## tetragonal Sr3LiHO4 in I4/mcm, at T = 300 K
ML-r²SCAN results
lattice thermal conductivity κl in the absence of isotopic disorder: 2.8 W m⁻¹ K⁻¹

## cubic La2Pd2O7 in Fd-3m
ML-r²SCAN results
average lattice thermal conductivity κL at 300 K without isotope scattering (Boltzmann transport equation, r2SCAN): 9 W m⁻¹ K⁻¹

## CeY2UO8 in Pmmm
ML-r²SCAN results
average lattice thermal conductivity κL at 300 K without isotope scattering (Boltzmann transport equation, r2SCAN): 7 W m⁻¹ K⁻¹

## Li2SrSnS4 in Pmn21
ML-r²SCAN+rVV10 results
average lattice thermal conductivity κL at 300 K without isotope scattering (Boltzmann transport equation, r2SCAN): 2.1 W m⁻¹ K⁻¹

## triclinic BiSbO2S in P-1, temperature: 300
ML-r²SCAN results
average lattice thermal conductivity κL at 300 K without isotope scattering (Boltzmann transport equation, r2SCAN): 1.7 W m⁻¹ K⁻¹

## orthorhombic ScAl3C3 in Pbca, temperature: 300
ML-r²SCAN results
average lattice thermal conductivity κL at 300 K without isotope scattering (Boltzmann transport equation, r2SCAN): 7 W m⁻¹ K⁻¹

## triclinic AgGaAl4Se8 in P1
ML-r²SCAN results
average lattice thermal conductivity κL at 300 K without isotope scattering (Boltzmann transport equation, r2SCAN): 2.5 W m⁻¹ K⁻¹

## Ti3PbO8 in P2
ML-r²SCAN results
average lattice thermal conductivity κL at 300 K without isotope scattering (Boltzmann transport equation, r2SCAN): 5 W m⁻¹ K⁻¹

## trigonal CaBeO2 in P3_121, at T = 300 K
ML-r²SCAN+U results
lattice thermal conductivity κl in the absence of isotopic disorder: 10 W m⁻¹ K⁻¹

## orthorhombic B4Sn3O12 in Pbcn, at T = 300 K
ML-r²SCAN results
lattice thermal conductivity κl in the absence of isotopic disorder: 9 W m⁻¹ K⁻¹

## orthorhombic TaCO4 in Cmmm
ML-r²SCAN results
average lattice thermal conductivity κL at 300 K without isotope scattering (Boltzmann transport equation, r2SCAN): 13 W m⁻¹ K⁻¹

## TiAlGa6WO15 in I-4
ML-r²SCAN results
average lattice thermal conductivity κL at 300 K without isotope scattering (Boltzmann transport equation, r2SCAN): 8 W m⁻¹ K⁻¹

## trigonal MgTiTeO6 in P312, temperature: 300
ML-r²SCAN results
average lattice thermal conductivity κL at 300 K without isotope scattering (Boltzmann transport equation, r2SCAN): 7 W m⁻¹ K⁻¹

## cubic TlFeF3 in Pm-3m, at T = 300 K
ML-r²SCAN+U results
lattice thermal conductivity κl in the absence of isotopic disorder: 2.1 W m⁻¹ K⁻¹

## cubic BaHgS2 in Pa-3, at T = 300 K
ML-r²SCAN+rVV10 results
lattice thermal conductivity κl in the absence of isotopic disorder: 1.0 W m⁻¹ K⁻¹

## Be3WN4 in I-42m, at 300 K
ML-r²SCAN+rVV10 results
lattice thermal conductivity κl in the absence of isotopic disorder: 47 W m⁻¹ K⁻¹

## orthorhombic Tl3FeI5 in Pmma, at T = 300 K
ML-r²SCAN+U+rVV10 results
lattice thermal conductivity κl in the absence of isotopic disorder: 0.31 W m⁻¹ K⁻¹

## triclinic DyC3N2Cl4F3 in P1, at T = 300 K
ML-r²SCAN results
lattice thermal conductivity κl in the absence of isotopic disorder: 0.7 W m⁻¹ K⁻¹

## rhombohedral NaGa2AsSe2 in R-3m
ML-r²SCAN+rVV10 results
average lattice thermal conductivity κL at 300 K without isotope scattering (Boltzmann transport equation, r2SCAN): 5 W m⁻¹ K⁻¹

## Cs7Nb7Se7S15 in C2221, at 300 K
ML-r²SCAN+rVV10 results
lattice thermal conductivity κl in the absence of isotopic disorder: 0.4 W m⁻¹ K⁻¹

## monoclinic K2Pb3S4 in C2/m, temperature: 300
ML-r²SCAN+rVV10 results
average lattice thermal conductivity κL at 300 K without isotope scattering (Boltzmann transport equation, r2SCAN): 0.9 W m⁻¹ K⁻¹

## tetragonal AgCa2AlSe4 in I-42m
ML-r²SCAN+rVV10 results
average lattice thermal conductivity κL at 300 K without isotope scattering (Boltzmann transport equation, r2SCAN): 0.7 W m⁻¹ K⁻¹

## tetragonal Ag2ZnSnTe4 in I-4
ML-r²SCAN results
average lattice thermal conductivity κL at 300 K without isotope scattering (Boltzmann transport equation, r2SCAN): 1.7 W m⁻¹ K⁻¹

## monoclinic BaCaZn2Te6Pt2 in C2/c
ML-r²SCAN+rVV10 results
average lattice thermal conductivity κL at 300 K without isotope scattering (Boltzmann transport equation, r2SCAN): 0.7 W m⁻¹ K⁻¹